Predictions of a model fitted to DFT for known or invented materials (not simulated directly).

| Formula | Symmetry | Theory | Band gap E_g including spin-orbit coupling (r2SCAN) [eV] |
|---|---|---|---|
| Na2Li2Te2Br9Cl3 | P21/m | ML-r2SCAN + SOC | 2.3 |